Estimates, from a fitted model

Table. ML-estimated volume per atom [Å³].
KH5C5 | 11.1
SmAl₁₀Mn₂ | 16.3
KBa2Li2CrCl10 | 25
BeAlB₄ | 7.9
Pr₀.₀₈Nd₁.₉₂P₃Au | 22
Fe₄Co₃H₂O₁₀ | 9.7
Cu₂Sn₀.₅Si₀.₅Se₃ | 22
Rb₄GePb₃I₁₂ | 44
C10H6F3Br3NO | 13.4
Na₃Cr₃P₄O₁₆ | 11.1
TeH₆Br₄N₂O | 17.4
Mg₀.₅₁Fe₀.₄₉O | 9.9
Li₃CaYbO₄ | 10.9
Mn₂Te₃In₆S₈ | 27
SrSnIr | 24
BaEr2SnO5 | 15.4
KBaCClO3 | 19.1
Ir₃Ru₁₁N₂O₂₅ | 10.5
Na₃B₂Sb₂P | 23
Hg₃Se₂IBr | 31
Na₂VNbO₆ (space group C2/m) | 13.7
KCu₃F₇ | 13.0
CuP₂H₁₆C₁₄Se₄O₂ | 12.5
CeSeO | 19.9
CrH5C6O3F3 (space group C2/c) | 11.4
Nd₄CoO₁₃ (space group P4/mnc) | 13.5
ordered Zn₀.₅Hg₀.₅Se₂Ti₂N₂ | 16.6
AgPb₂Cl₅ | 25
Ba₂TiTe₂Se₂ | 32
LiAl(WO₄)₂ | 10.6
SrCd₂H₁₆O₈F₆ | 9.3
Rb3InP2 | 35